Q: What does ML-r²SCAN give for AuGe2BO6 (C2)?
A: The K_0 is 53 GPa.

Task: estimate the ML-r²SCAN result for Ta5Mo4Zn (P4/mmm).
Answer: K_0 221 GPa

Task: estimate the ML-r²SCAN result for Zn4MnAl3 (Pmmm).
Answer: K_0 92 GPa

Task: estimate the ML-r²SCAN+rVV10 result for Ba4Li2PtAs4 (P4/mnc).
Answer: K_0 43.3 GPa

Task: estimate the ML-r²SCAN+rVV10 result for LiBTe2 (I-42d).
Answer: K_0 44.4 GPa

Q: What does ML-r²SCAN+U give for ZrVSi2O7 (C2)?
A: The K_0 is 163 GPa.

Q: What does ML-r²SCAN give for Sc10As3Te3 (P-62m)?
A: The K_0 is 83 GPa.

Q: What does ML-r²SCAN give for Si2BP (R3m)?
A: The K_0 is 119 GPa.

Task: estimate the ML-r²SCAN result for La2MnCu3Pt9W (P4/mmm).
Answer: K_0 175 GPa

Task: estimate the ML-r²SCAN+U result for Na2LiNi(CO3)(PO4) (P21/m).
Answer: K_0 73 GPa

Q: What does ML-r²SCAN+rVV10 give for AlCrO4F (Pnma)?
A: The K_0 is 71 GPa.

Task: estimate the ML-r²SCAN result for KLa2AlSe5 (I4/mcm).
Answer: K_0 45.9 GPa

Q: What does ML-r²SCAN give for FrCsTa4O10F2 (Pnma)?
A: The K_0 is 91 GPa.

Q: What does ML-r²SCAN give for AgYSnS4 (Imma)?
A: The K_0 is 66 GPa.

Task: estimate the ML-r²SCAN+U result for Zn8Ni7O21 (Cc).
Answer: K_0 178 GPa

Task: estimate the ML-r²SCAN result for RbCu2Sn2 (I4/mmm).
Answer: K_0 38.5 GPa